Estimates for ideal, clean interfaces

Task: estimate the ML-r²SCAN+rVV10 result for P42/mnm SnO2(101) on P2/c LuTaO4(11-1).
Answer: work of separation 1.46 J/m²

Q: What does ML-r²SCAN+rVV10 give for the delafossite PtCoO2(01-12)/B2 PrMg(110) interface?
A: The work of separation is 3.35 J/m².